rhombohedral TiNb2C2 (space group R-3m, #166), neutral vacancy on the carbon sublattice (VC), C-rich chemical potentials
functional: ML-r²SCAN
defect formation energy: 2.2 eV

Ti host with Te solute at T = 600 K
functional: ML-r²SCAN
grain boundary segregation free energy: -0.4 eV

trigonal KSb3S8 (space group P-3m1, #164)
functional: ML-HSE06
estimated E_gap: 1.7 eV

NbN(100) contact to single-layer GaTe
functional: ML-r²SCAN+rVV10
rigid work of separation: 0.9 J/m²

tetragonal Ti15GeO32 (space group P-4m2, #115)
functional: ML-r²SCAN
effective mass (holes): 4 m_0

amorphous Ge4Si8Te19Se69 (at.%)
functional: ML-r²SCAN+rVV10
remark: a learned potential made the glass
ρ: 4.4 g/cc

rhombohedral Ni3Ga3Pd (space group R3m, #160)
functional: ML-r²SCAN
elastic shear modulus: 51 GPa

amorphous Si0.9La0.1O1.52N0.29
functional: ML-r²SCAN+rVV10
remark: a learned potential made the glass
energy of formation ΔE_f: -2.7 eV atom⁻¹

amorphous Ti50Al26Y24 oxide
functional: ML-r²SCAN+rVV10
remark: a learned potential made the glass
Young's modulus: 128 GPa

orthorhombic silver aluminum telluride (space group Aea2, #41)
functional: ML-r²SCAN+rVV10
effective mass (holes): 0.5 m_0

orthorhombic La3Mg2Pd3Ge (space group Amm2, #38)
functional: ML-r²SCAN
formation enthalpy: -0.8 eV atom⁻¹

Ti host with Co solute at T = 600 K
functional: ML-r²SCAN
grain boundary segregation free energy: -0.7 eV

monoclinic Al2CdGeS6 (space group P2/c, #13), aluminum antisite on the germanium site (AlGe)
functional: ML-HSE06
remark: further charges may be stable
acceptor ionization energy (-/0): 0.6 eV

Ag(001) on a HfSi(111) (FeB structure) substrate
functional: ML-r²SCAN+rVV10
remark: this method failed a lab check
ideal work of separation: 2.2 J/m²

tetragonal Y2CoNi3P4 (space group P-4m2, #115)
functional: ML-r²SCAN
estimated E_gap: 0.0 eV

orthorhombic TiInSnS3 (space group Immm, #71)
functional: ML-HSE06
estimated E_gap: 0.0 eV

tetragonal Ti2Nb5Al2Fe4NiAg2 (space group P-4m2, #115)
functional: ML-r²SCAN
elastic shear modulus: 67 GPa

tetragonal Ca2AuBe3 (space group P4/mmm, #123)
functional: ML-r²SCAN
plasma frequency ω_p: 5.3 eV

monoclinic ScZn2CoSi4 (space group C2/m, #12), (131) slab
functional: ML-r²SCAN
vacuum work function: 4.4 eV

Ti3B4(001)/SrTiN2(001) interface
functional: ML-r²SCAN+rVV10
remark: this method failed a lab check
ideal work of separation: 1.5 J/m²

amorphous Ge38As17Te45
functional: ML-r²SCAN+rVV10
remark: a learned potential made the glass
ρ: 5.3 g/cc

AgBiI2Cl2 (space group C2)
functional: ML-r²SCAN+rVV10
formation enthalpy: -0.7 eV atom⁻¹

tetragonal Zr32BC24N7 (space group P4/mmm, #123), (001) slab
functional: ML-RPBE
energy of hydrogen adsorption with the revised Perdew–Burke–Ernzerhof (RPBE) functional: -0.4 eV

a-TiO1.71N0.19 deposited on Si
functional: ML-r²SCAN with hybrid band edges
remark: a learned potential made the glass; this method failed a lab check
electron barrier from the semiconductor into the insulator: -0.1 eV

Zn3MoN4 (space group Pmn21), (110) surface, from the bulk band edges
functional: ML-r²SCAN
ionization potential (IP): 5.6 eV

C10H6I2 (space group Cc)
functional: ML-r²SCAN+rVV10
conduction-band effective mass: 3 m_0

monoclinic Ba3Nb2O8 (space group C2/c, #15), (311) slab, from the bulk band edges
functional: ML-HSE06
ionization potential (IP): 7.0 eV

junction between In0.3125Al0.6875As0.4375Sb0.5625 and Ga0.625In0.375Sb (substrate: InP(001))
functional: ML-HSE06 + SOC
remark: this method failed a lab check
hole barrier from the first layer into the second layer: -0.7 eV

monoclinic Mg8Ga16Si8As31P (space group Cm, #8), phosphorus antisite on the gallium site (PGa)
functional: ML-HSE06
remark: further charges may be stable
trap level E_t − E_v (0/+): 1.0 eV

tetragonal CaV2O4 (space group I41/a, #88), Ca_i migration, ion charge: 2, path: the easiest
functional: ML-r²SCAN+U on a learned potential's paths
migration energy ΔE_m: 0.3 eV

K3Rb2Zn20As10P5 (space group P1), at 300 K
functional: ML-r²SCAN+rVV10
lattice thermal conductivity κ_pure of isotopically pure material: 1.1 W/m-K

monoclinic Ac2SnHfTe6 (space group P21/c, #14), (112) slab
functional: ML-r²SCAN+rVV10
γ_surf: 0.5 J/m²